Estimates, from a fitted model

# ML-estimated bulk modulus [GPa]
ZnHO2 54
P2Cr4O9 103
Sc4Pr3BO12 167
Al5RbSe8 25.9
CsB15 [Imma] 163
GeTe3P [R-3] 32.3
BeHf2C3N6 101
Zr6N 116
SrMgPt2O6 [R-3c] 162
RuNiReFe 265
Ir0.6Rh0.4 317
Ti0.6HfZr0.4Sb 110
La(BS2)3 51
CrSeBr 19.3
K3ErP2O8 55
Ti2Al0.24Cu0.76N 181
As6Be2Ca3Ge2O20Ti 69
FeTbS3 82
CoGaO2 188
TcLi2Cl6 20.6
Cs2MgC2O6 39.6
V0.2425K0.7275Sb2 22.5
Li2CoC2O6 68
Ni5S2 144